| formula | symmetry | system | method | remark | result |
|---|---|---|---|---|---|
| Na₂Ba₂Te₂O₉ | P6₃/mmc | - | ML-r2SCAN | - | static dielectric constant 12.2 |
| Ir(100) (Fm3̄m) contact on Ba₃GeO(010) (Pnma) | - | - | ML-r2SCAN+rVV10 with HSE06 band edges | this method failed a lab check | electron barrier 0.89 eV |
| Mn₃(C₂O₄)(TeO₃)₂ | P3 | - | ML-HSE06 | - | electronic permittivity 3.37 |
| EuCuTeF | P4/nmm | (100) surface, from the bulk band edges | ML-r2SCAN | - | ionization energy 2.93 eV |
| double-layer Ca(OH)₂(H₂O) | - | - | ML-r2SCAN+rVV10 | this method failed a lab check | work of separation 0.580 J/m² |
| CaRhIrN₆ | Cmme | - | ML-r2SCAN | without LO-TO splitting | highest zone-center phonon 1726 cm⁻¹ |
| crystalline NbTcN₂ gate electrode on HfO₂, interfacial oxygen 4.5 nm⁻² | - | - | ML-r2SCAN | a learned potential made the glass | unrelaxed work of separation 4.07 J/m² |
| MoN₂ | Cmc2₁ | single Mo ↔ N site swap, charge: 0 | ML-r2SCAN | - | energy to exchange two nearby atoms 9.73 eV |